{"formula": "CoP", "sg": "No. 36", "case": "(100) surface", "xc": "ML-RPBE", "RPBE ΔE_ads(*S) [eV]": -0.36}
{"formula": "junction between Al0.125Ga0.875Sb and AlAs0.375Sb0.625, (110) orientation, at the in-plane lattice constant of InP", "xc": "ML-HSE06 + SOC", "remark": "this method failed a lab check", "valence band offset of Al0.125Ga0.875Sb with respect to AlAs0.375Sb0.625 [eV]": 0.75}